Learned estimates of DFT results for materials that may not exist (not calculations)

Q: What does ML-r²SCAN give for amorphous Si50Mg29Sr11Zr10 oxide (remark: a learned potential made the glass)?
A: The static dielectric constant is 8.2.